Source of all values: a machine-learned model estimating the named method's output, not calculations or measurements. Some random noise has been added.

Within estimated r2SCAN+rVV10, the work of separation for TiN(001) on ζ-Fe2N-type V2C(110) with 3.7 atoms of O per square nanometre trapped beneath the film (remark: this method has passed no lab check, and failed one on pairs that react) comes to about 2.1 J/m².
For substitutional Te on the O site directly beside interstitial Cl in hexagonal La2O3 (remark: all defects neutral), the defect-pair binding energy expected from estimated HSE06 is about 0.18 eV.
The predicted relaxed separation energy per unit area for the interface between Au(001) and IrO2(100) (rutile structure) containing F at 0.50 monolayer coverage (remark: not checked against measurements), using estimated r2SCAN, is 1.07 J/m2.
According to estimated r2SCAN, the best-site segregation energy (interface minus semiconductor interior) for one C atom in an interstitial position at an interface site in the amorphous B0.9Hf0.1O1.55/Si(001) stack (remark: an idealized interface; a learned potential made the glass) equals about -1.3 eV.
Checked the estimated r2SCAN energy of segregation (dopant at the optimal interface site minus dopant in the semiconductor) for Zn at an interstitial site located at the SiGe(001)/Ir2Si (Co2Si type) boundary (remark: an idealized interface) and got about -2.1 eV.
For an interface holding 9.4e14 atoms/cm² of O between Ba(110) and calcium hexaboride-type LaB6(111) (remark: not checked against measurements), the impurity-modified work of separation at the estimated r2SCAN level of theory is about 1.10 J/m².
According to estimated HSE06, the defect-pair binding energy (all species neutral, positive for attraction) for a single Nb atom replacing Zn adjacent to Au at an interstitial site in ZnSe equals 1.61 eV.
The estimated r2SCAN+rVV10 data give the work of separation (relaxed separated slabs minus the joined interface, per unit area, with the impurity on its preferred side) for Pb(111) bonded to Ta-ended Ta2AlC(0001) (211 MAX structure) with 8.2e14 P atoms per square centimetre in between (remark: this method has passed no lab check, and failed one on pairs that react) as 0.9 J/m².
